compound & symmetry & case & theory & result \\
\hline
Na2Zn5S6 & Cc & (010) surface & ML-r2SCAN & E_ads of NH₃ (r2SCAN) -1.02 eV \\
(110) CoAl surface & Pm3̄m & - & ML-RPBE & ΔE_COOH* (RPBE) -1.01 eV \\
(0001) Hf₇Rh₂B₁₁ surface & P3̄m1 & - & an ML model of the study of adsorption in HSE06+D4 (starting from r²SCAN's structures) & CO adsorption energy (HSE06+D4) -1.80 eV \\
(201) Ta₄O₅ surface & P4₂/nmc & - & ML-BEEF-vdW, on RPBE's structures & BEEF-vdW-computed energy of adsorption for CO -2.74 eV \\
(102̄) Si₃SnGe₉ surface & P2/m & - & an ML model of the study of adsorption in HSE06+D4 (starting from r²SCAN's structures) & CO adsorption energy (HSE06+D4) -0.77 eV \\
(311) Zr₆IrN₄ surface & Cmcm & - & an ML model of the study of adsorption in HSE06 (starting from r²SCAN's structures) & hybrid-DFT (HSE06) adsorption energy for *H -1.30 eV \\
(0001) CaCo₃Si₂ surface & P6/mmm & - & ML-r2SCAN & E_ads of OOH (r2SCAN) 1.95 eV \\
(110) ZrMgZn₂ surface & Cmcm & - & an ML model of the study of adsorption in HSE06+D4 (starting from r²SCAN+rVV10's structures) & HSE06+D4 adsorption energy of sulfur -2.60 eV \\
(111) SrGa₄O₇ surface & C2/c & - & an ML model of the study of adsorption in HSE06+D4 (starting from r²SCAN's structures) & OH adsorption energy (HSE06+D4) 0.97 eV \\
(111) Ca₂AuSn surface & Fm3̄m & - & ML-RPBE & RPBE-calculated hydrogen adsorption energy ΔE_H* -0.15 eV \\
GaFe2Co10B4 & R3 & (01-12) surface & an ML model of the study of adsorption in HSE06 (starting from r²SCAN's structures) & hybrid-DFT (HSE06) adsorption energy for *H -0.76 eV \\
(311) ScSn₂ surface & Fddd & - & ML-r2SCAN & r²SCAN ΔE_ads(O) -1.87 eV \\
(100) Ti₃Se₂S surface & F4̄3m & - & ML-BEEF-vdW, on RPBE's structures & BEEF-vdW oxygen adsorption energy E_ads -1.69 eV \\
Sc4PSeS2 & P2/m & (101) surface & ML-RPBE & RPBE-calculated hydrogen adsorption energy ΔE_H* 0.14 eV \\
(110) ErFe₂Si₂ surface & I4/mmm & - & ML-BEEF-vdW, on RPBE's structures & BEEF-vdW-computed energy of adsorption for CO -1.39 eV \\
TiVC2 & R-3m & (10-14) surface & ML-RPBE & RPBE-calculated nitrogen adsorption energy ΔE_N* 0.20 eV \\
(102) ZrCoAs₂ surface & P4/nmm & - & ML-r2SCAN & r²SCAN ΔE_ads(C) 2.70 eV \\
(101̄1) Ta₇VSi₁₆ surface & P3₁21 & - & ML-RPBE & RPBE-calculated nitrogen adsorption energy ΔE_N* -0.79 eV \\
(010) YGa₂Fe₂Ge₈Br surface & Cmmm & - & ML-r2SCAN & E_ads of CO (r2SCAN) -0.64 eV \\
(101) RbY₁₈Au₃₈ surface & P4/mmm & - & ML-RPBE & RPBE-calculated oxygen adsorption energy ΔE_O* -0.88 eV \\
(310) Cd₃TeSe₂ surface & Cc & - & ML-r2SCAN & r²SCAN ΔE_ads(O) 2.06 eV \\
SbAuTe & C2/m & (100) surface & an ML model of the study of adsorption in HSE06 (starting from r²SCAN+rVV10's structures) & hybrid-DFT (HSE06) adsorption energy for *H 0.45 eV \\
Sr3V4Ge4 & Immm & (101) surface & ML-r2SCAN & E_ads of CO (r2SCAN) -2.23 eV \\
(100) HfNbC surface & C2/m & - & ML-r2SCAN & r²SCAN ΔE_ads(S) -3.82 eV \\